Rough figures, taken from calculations and perturbed at random.

For C on O's site next to interstitial Li in β-Ga2O3 (C2/m) (remark: the host may rearrange around C_O–Li_i(+3); the host may rearrange around C_O–Li_i(+4)), we find the approximate HSE06 transition level below conduction band (+4/+3) to be 2.36 eV.
Next is substitutional Al_Si on the film side of the a-Ti₀.₅₀(Si,Ge)0.50/Si₀.₅Ge₀.₅ interface (wide sample 3, site 11, coordination: 7 Ti + 3 Si), where approximate HSE06 + SOC puts the segregation energy from the bulk at -1.41 eV.
Turning to the PtS₂/ZrSeS vdW heterojunction (remark: this method failed a lab check: barrier for holes), the approximate r2SCAN+rVV10 with HSE06 band edges hole barrier from the lower sheet into the upper amounts to about 0.35 eV.
[approximate r2SCAN+rVV10 with HSE06 band edges] The valence offset (film less substrate) for the rhombohedral SrNiF₆(101̄0)/trigonal CdAs₂O₆(101̄0) heterojunction is about -0.5 eV.
Approximate HSE06 | the P-on-As substitutional defect at the interface of In₀.₅Al₀.₅As on (001)-oriented In₀.₅Ga₀.₅As (1.44×10¹⁴ per cm²) | shift of the band offsets (In0.5Al0.5As less In0.5Ga0.5As) | -0.01 eV
Property: migration barrier (within the (0 1 0) plane); system: Zr migration by the interstitial mechanism in HfO2 (Pca21, polar orthorhombic, charge +2, unpaired electrons: 2) (remark: The search reached its limit of time before it had tried every likely hop, so a lower path is likelier than usual; r2SCAN's barrier changed by +0.51 eV from the smaller supercell to the larger, so it may not be converged in the cell's size; If the spin changes on the way, to 0 unpaired electrons, the barrier in r2SCAN could be as low as 2.00 eV; If the spin changes on the way, to 0 unpaired electrons, the barrier in HSE06 could be as low as 2.05 eV); approximate r2SCAN value: about 2.91 eV.
In this work, the electron barrier from the lower sheet into the upper for the PtTeS/SnS₂ vdW heterojunction at the approximate r2SCAN+rVV10 with HSE06 band edges level is about -0.67 eV.
